amorphous Se$_{53}$Ge$_{24}$Si$_{23}$ by ML-r2SCAN with HSE06's shift (remark: a learned potential made the glass; this method failed a lab check) → estimated optical gap E$_{opt}$ from Tauc extrapolation 1.4 eV